## Sc2HfZn6 (P6/mmm), (21-31) surface
ML-r²SCAN results
surface energy σ: 1.57 J/m2

## intermetallic Ti₂V₂Ru (No. 139)
ML-r²SCAN results
plasma frequency: 3.30 eV

## VCoP (vanadium cobalt phosphide) (No. 62), interstitial Co (Coᵢ) diffusion, path: the easiest
ML-r2SCAN+rVV10 on a learned potential's paths results
migration barrier E_m: 1.29 eV

## Sn₃(P₂O₇)₂ (No. 2), O-site vacancy
ML-HSE06 results
remark: further charges may be stable
(-/0) CTL above the VBM: 3.81 eV

## C49-type TiSi₂(111) covered by Al(001)
ML-r2SCAN+rVV10 results
remark: this method failed a lab check
work of separation: 1.93 J/m2

## CuAgP₄ (copper silver phosphide) (No. 14), P-site vacancy
ML-DD-RSH-CAM results
remark: further charges may be stable
(0/+) CTL above the VBM: 0.35 eV

## YCo₅–BeTe(001) interface
ML-r²SCAN results
areal energy density of the interface: 0.56 J/m2

## Ca₃In₇BiAs₂Se (No. 187)
ML-r²SCAN results
predicted bandgap: 0.00 eV

## Ge₅₄Te₃₀S₁₆ glass
ML-r2SCAN with HSE06's shift results
remark: a learned potential made the glass; this method failed a lab check
predicted Tauc optical gap: 0.40 eV

## Ca₃Mg₆Si₅ (calcium magnesium silicide) (No. 99)
ML-r²SCAN results
intrinsic resistivity at 300 K: 73 uOhm cm

## Rb₃IrO₅ (rubidium iridium oxide) (No. 63)
ML-r2SCANh results
formation energy per atom: -1.24 eV per atom

## apatite-type Gd₅Si₃O₁₂N
ML-HSE06 results
predicted bandgap: 3.99 eV

## Sc₅Ta₂N₈ (scandium tantalum nitride) (No. 63)
ML-r²SCAN results
intrinsic resistivity at 300 K: 50 uOhm cm

## SiC (F-43m), Al on Si's site
ML-HSE06 results
remark: further charges may be stable
(-/0) CTL above the VBM: 0.17 eV

## SrPa₂Se₅ (strontium protactinium selenide) (No. 140)
ML-r2SCAN+rVV10 results
predicted bandgap: 0.00 eV

## W–3C-SiC(110) interface
ML-r²SCAN results
areal energy density of the interface: 2.75 J/m2